Neural-network predictions for known or invented materials (not first-principles results).

ML-r²SCAN shifted to the HSE06 gap gives Cs3Na6Sr2H9RhO14 [P-1] a coefficient of direct absorption for 589 nm light of 0.0 per μm. ML-r²SCAN+U shifted to the HSE06 gap predicts that Fe₃VNpLi₆O₁₄ [C2/c] has a coefficient of direct absorption for 589 nm light of 4.0 per μm.